ML-r²SCAN gives Ho<sub>2</sub>Y<sub>3</sub>La<sub>3</sub>Si<sub>6</sub> (space group P2<sub>1</sub>/c) an energy of formation of -0.79 eV/atom.
ML-r²SCAN predicts that the (110) surface of Pd2MnSn (space group Fm-3m) has a work function of 4.45 eV.
ML-r2SCAN+rVV10 with HSE06 band edges predicts that tetragonal indium(110)/hexagonal BaAgSb(10-10) (remark: this method failed a lab check) has an electron barrier of 0.51 eV.
ML-r²SCAN predicts that AgSr4Zn5 (space group P2/m) has a plasma frequency of 4.05 eV.